Estimated by a model fitted to DFT

Crystal  Space group  Case  Functional  Remark  Result
wurtzite GaN  -  complex of Cu on the Ga site and an extra, interstitial N atom  ML-HSE06  shallow levels aren't counted  position of the 0/-1 level above the VBM 1.61 eV
polar orthorhombic HfO2  Pca21  complex of Sc replacing a Hf atom and a Si_Hf substitution  ML-estimated HSE06  shallow levels aren't counted  (0/-1) level measured from the valence band maximum 1.13 eV
bixbyite Y2O3  -  Co_i carrying total charge +2  surrogate r2SCAN  -  hopping barrier for long-range diffusion 1.06 eV
C  Fd-3m  B_C-Pt_C pair  ML-estimated HSE06  -  binding energy of the 0 complex 1.81 eV
β-Si3N4  -  nearest-neighbor pair of a Li atom occupying a Si site and Be substituting for Si  ML-HSE06  shallow levels aren't counted  -2/-3 level, VBM-referenced 2.33 eV
bixbyite In2O3  -  Ca_In-F_O pair  estimated HSE06  shallow levels aren't counted  depth of the +1/0 level below the CBM 2.27 eV
β-Ga₂O₃  -  complex of interstitial O and a vanadium interstitial  ML-HSE06  shallow levels aren't counted  transition level above valence band (+3/+1) 1.71 eV
α-Al2O3  R-3c  S at an O site next to a Li_i interstitial  ML-estimated HSE06  -  energy lowering upon pairing, S_O(0) + Li_i(-1) → S_O–Li_i(-1) 0.6 eV